Estimates, from a fitted model

Columns: ML-estimated lattice constant [Å]; ML-estimated bulk modulus K [GPa]
L12 DyAl$_3$, 4.31 79
PbBi$_{1.61}$Sb$_{0.39}$Te$_4$ (R$\bar{3}$m), 4.38 39
MnGePtRh (F-43m), 6.4 190
Yb$_2$Cd$_{17}$ (P6$_3$/mmc), 10.6 53
CdCoAgBr$_6$ (P$\bar{3}$1c), 5.61 21
Li$_2$NaInF$_6$ (Fm$\bar{3}$m), 8.0 46
CaAl$_{12}$Ru$_4$ (Im$\bar{3}$), 8.7 130
SrMgSbF (P4/nmm), 4.46 48
CeGe3Os5 (P63/m), 8.2 210
Rb$_{0.8}$Tl$_{0.15}$Fe$_{1.45}$SeS (I4/m), 7.7 27
Lu$_6$Ga$_2$ReO$_8$ (Fm$\bar{3}$m), 8.1 160
Sr$_2$MgClO$_3$ (P4/nmm), 3.95 80
Sm$_3$BN (Pm$\bar{3}$m), 4.53 90
Rh$_7$Fe (Fm$\bar{3}$m), 5.14 250
TeFeCl6 (P-31c), 7.8 14
Ba4LiRu3O12 (P63mc), 5.89 100
HoAl4 (I4/mmm), 5.56 78
Gd$_5$Al$_3$ (P6$_3$/mcm), 9.0 54
Sr3CeRu2O9 (P63/mmc), 5.81 130
ScC$_4$H$_4$O$_6$ (R$\bar{3}$), 10.7 18
Hf$_{1.3}$Mo$_{0.7}$P (P$\bar{6}$2m), 7.9 190
GeFe$_3$Pd (Pm$\bar{3}$m), 4.49 140
CeFe11V (I4/mmm), 9.0 130
Lu(GeOs)$_2$ (I4/mmm), 4.08 170